amorphous Zr41Si41Hf9B9 oxide; ML-r2SCAN+rVV10 (remark: a learned potential made the glass); ρ 4.15 g/cc
amorphous Ge62In27Si11 oxide; ML-r2SCAN+rVV10 (remark: a learned potential made the glass); ρ 4.59 g/cc